Cu2LiAsS4 (I-42m) by ML-r²SCAN+rVV10 → predicted minimum direct band gap with spin-orbit coupling 0.8 eV
ZnBaCl4 (I41/a) by ML-HSE → predicted minimum direct band gap with spin-orbit coupling 6.1 eV
CsLaZnTe3 (Cmcm) by ML-HSE → predicted minimum direct band gap with spin-orbit coupling 2.1 eV
Rb5OIBr2 (Immm) by ML-r²SCAN+rVV10 → predicted minimum direct band gap with spin-orbit coupling 1.2 eV
SrHI (P4/nmm) by ML-r²SCAN+rVV10 → predicted minimum direct band gap with spin-orbit coupling 3.7 eV
TlAsBeF6 (P21/m) by ML-r²SCAN → predicted minimum direct band gap with spin-orbit coupling 5.4 eV
C8H16O4 (I4) by ML-HSE → predicted minimum direct band gap with spin-orbit coupling 7.8 eV
Ag2In2TeS3 (C2) by ML-GW (G₀W₀@r²SCAN) → predicted minimum direct band gap with spin-orbit coupling 1.3 eV
Sb3SBr4At3 (P3m1) by ML-HSE → predicted minimum direct band gap with spin-orbit coupling 1.4 eV
TlScS2O8 (R-3) by ML-r²SCAN → predicted minimum direct band gap with spin-orbit coupling 5.0 eV
S10H10N2IPF6 (C2/m) by ML-HSE → predicted minimum direct band gap with spin-orbit coupling 3.0 eV
Au2RbAs (Cmcm) by ML-HSE → predicted minimum direct band gap with spin-orbit coupling 1.4 eV
SrGe4O9 (P321) by ML-GW (G₀W₀@r²SCAN) → predicted minimum direct band gap with spin-orbit coupling 6.2 eV
W6Hg6CuV2O26 (P21) by ML-HSE → predicted minimum direct band gap with spin-orbit coupling 2.0 eV
Au3DySm2Sb4 (I-42d) by ML-r²SCAN+rVV10 (remark: 4f levels left out) → predicted minimum direct band gap with spin-orbit coupling 0.6 eV
Al2TiSi3O11 (P21/c) by ML-HSE → predicted minimum direct band gap with spin-orbit coupling 4.9 eV
Mn6Te3H3I2Br (C2) by ML-HSE → predicted minimum direct band gap with spin-orbit coupling 2.5 eV
InAgFr2F6 (Fm-3m) by ML-r²SCAN → predicted minimum direct band gap with spin-orbit coupling 2.6 eV
Sn2OI2 (C2/m) by ML-r²SCAN+rVV10 → predicted minimum direct band gap with spin-orbit coupling 1.6 eV
Cd3AsBr3 (Pm) by ML-HSE → predicted minimum direct band gap with spin-orbit coupling 1.7 eV
FeZnTe6S12 (Cmc21) by ML-HSE → predicted minimum direct band gap with spin-orbit coupling 1.3 eV
AlGdNa4K2B4O12 (P-1) by ML-r²SCAN → predicted minimum direct band gap with spin-orbit coupling 4.5 eV
B6H6Mo2O8U (Pc) by ML-HSE → predicted minimum direct band gap with spin-orbit coupling 1.9 eV
ScSr8Sb2P9 (Cmmm) by ML-r²SCAN+rVV10 → predicted minimum direct band gap with spin-orbit coupling 0.5 eV